Estimates, from a fitted model

Each compound, then its ML-estimated band gap E_g [electronvolts]
TlP2SbS6 is 2.30
Sn3.8Ge0.2P2.65 is 0.71
HoS0.5Se0.5I is 2.86
C8Cu3H8K2O16 is 2.90
SrS6 is 2.57
K0.99Rb0.01InSnSe4 is 1.99
K2TiTeO6 is 2.87
Cu4As2S9 is 1.57
Al2GeSrS6 is 3.40
Ga1.6Cu0.47S2.53 is 2.48
Mn0.95Zn0.05Ga2Se4 is 2.54
Na2Lu4Mo4O19 is 3.78
K2Li2NbS4 is 2.93
Ba3Dy2(AsS4)4 is 2.49
Zn0.99Ca0.01O is 3.29
Na2Ru6O13 is 0.25
hexagonal Mo0.61W0.39S2 (space group P63/mmc) is 1.97
Al0.38Ga0.62P is 2.36
NdMnTeO6 is 1.94
RbBiTe2 is 0.58
cubic EuTe0.1Se0.9 (space group Fm-3m) is 2.06
Cs0.744K0.248Lu1.096Gd0.03S2 is 3.75
SrPd2.98Ba0.02O4 is 0.19
Nb2PdS6 is 0.82
Mg0.5Zn2.5P2 is 1.44
Sr2.75Ca0.25P2 is 1.69
CaAs4S7 is 2.02
CoTa1.61Nb0.39O6 is 2.90
Tb3GdS6 is 2.07
NiGe4As4 is 0.62
Al6Cu2S11 is 2.63
NaIn2BiS6 is 1.58